ML-r2SCAN gives Ni<sub>9</sub>Ge (131) (C2/m) a tensile surface stress τ averaged over in-plane directions of 2.73 N/m.
ML-r2SCAN predicts that In<sub>2</sub>AgSbS<sub>6</sub> (11-1) (P2<sub>1</sub>/c) has a tensile surface stress τ averaged over in-plane directions of 0.38 N/m.
ML-r2SCAN predicts that YSc<sub>2</sub> (20-1) (C2/m) has a tensile surface stress τ averaged over in-plane directions of 0.62 N/m.
ML-r2SCAN predicts that Cu<sub>2</sub>Zn<sub>7</sub>O<sub>9</sub> (12-2) (P-1) has a tensile surface stress τ averaged over in-plane directions of 1.38 N/m.
ML-r2SCAN predicts that ordered FeSi<sub>0.5</sub>Sn<sub>0.5</sub> (110) (Fm-3m) has a tensile surface stress τ averaged over in-plane directions of 2.35 N/m.
ML-r2SCAN+U predicts that Cs<sub>2</sub>TlFeF<sub>6</sub> (110) (Fm-3m) has a tensile surface stress τ averaged over in-plane directions of 0.18 N/m.
ML-r2SCAN+rVV10 predicts that P<sub>2</sub>S<sub>3</sub> (201) (Pnma) has a tensile surface stress τ averaged over in-plane directions of 0.12 N/m.
ML-r2SCAN predicts that the (001) surface of MgZr4O9 (C2/m) has a tensile surface stress τ averaged over in-plane directions of 2.63 N/m.
ML-r2SCAN predicts that PdMg<sub>5</sub> (110) (I4/mcm) has a tensile surface stress τ averaged over in-plane directions of 0.80 N/m.
ML-r2SCAN gives the (10-10) surface of CdMnO3 (R-3) a tensile surface stress τ averaged over in-plane directions of 1.19 N/m.
ML-r2SCAN gives the (11-2) surface of YCaAuIn (Cm) a tensile surface stress τ averaged over in-plane directions of 0.76 N/m.
ML-r2SCAN predicts that Mg<sub>3</sub>N<sub>2</sub> (112) (I4/mmm) has a tensile surface stress τ averaged over in-plane directions of 1.44 N/m.
ML-r2SCAN predicts that the (110) surface of Au2MoAl (Fm-3m) has a tensile surface stress τ averaged over in-plane directions of 3.17 N/m.
ML-r2SCAN predicts that AuFe$_3$N (110) (Pm$\bar{3}$m) has a tensile surface stress τ averaged over in-plane directions of 0.96 N/m.
ML-r2SCAN gives Fe<sub>2</sub>N<sub>3</sub> (01-11) (P-3m1) a tensile surface stress τ averaged over in-plane directions of 0.86 N/m.
ML-r2SCAN+rVV10 predicts that Pb<sub>2</sub>AsPo<sub>2</sub> (20-1) (C2/m) has a tensile surface stress τ averaged over in-plane directions of 0.15 N/m.
ML-r2SCAN gives Y<sub>3</sub>InO<sub>6</sub> (110) (Cmc2<sub>1</sub>) a tensile surface stress τ averaged over in-plane directions of 0.33 N/m.
ML-r2SCAN gives fcc NiH (100) a tensile surface stress τ averaged over in-plane directions of 2.93 N/m.
ML-r2SCAN predicts that W<sub>3</sub>Nb (311) (Fm-3m) has a tensile surface stress τ averaged over in-plane directions of 3.33 N/m.
ML-r2SCAN+rVV10 gives MgFeTe<sub>2</sub> (100) (P-4m2) a tensile surface stress τ averaged over in-plane directions of 0.22 N/m.
ML-r2SCAN gives ScAl<sub>4</sub>P<sub>5</sub> (201) (Cmc2<sub>1</sub>) a tensile surface stress τ averaged over in-plane directions of 0.55 N/m.
ML-r2SCAN predicts that ZrCo<sub>2</sub> (221) (Cmmm) has a tensile surface stress τ averaged over in-plane directions of 1.86 N/m.
ML-r2SCAN+rVV10 gives chalcopyrite GaSb<sub>0.5</sub>As<sub>0.5</sub> (001) a tensile surface stress τ averaged over in-plane directions of 0.41 N/m.
ML-r2SCAN gives Na<sub>4</sub>Np<sub>3</sub>VS<sub>8</sub> (0001) (R-3m) a tensile surface stress τ averaged over in-plane directions of -0.12 N/m.
ML-r2SCAN+U predicts that the (010) surface of SnW3S6 (Cmmm) has a tensile surface stress τ averaged over in-plane directions of 0.01 N/m.
ML-r2SCAN predicts that Zr<sub>4</sub>O<sub>3</sub>N (110) (Pm-3m) has a tensile surface stress τ averaged over in-plane directions of 2.82 N/m.
ML-r2SCAN predicts that Bi<sub>2</sub>HfSc (100) (Fm-3m) has a tensile surface stress τ averaged over in-plane directions of 1.60 N/m.
ML-r2SCAN predicts that NbPd<sub>3</sub> (110) (Pm-3m) has a tensile surface stress τ averaged over in-plane directions of 2.17 N/m.
ML-r2SCAN+rVV10 gives NaBiTe<sub>2</sub> (210) (Fd-3m) a tensile surface stress τ averaged over in-plane directions of 0.15 N/m.
ML-r2SCAN+rVV10 predicts that AgAlTe<sub>2</sub> (102) (I-42d) has a tensile surface stress τ averaged over in-plane directions of 0.52 N/m.
ML-r2SCAN predicts that the (0001) surface of C6TeO6 (R-3) has a tensile surface stress τ averaged over in-plane directions of -0.03 N/m.
ML-r2SCAN+rVV10 gives Mn<sub>2</sub>ZnSe<sub>3</sub> (010) (Imm2) a tensile surface stress τ averaged over in-plane directions of 0.23 N/m.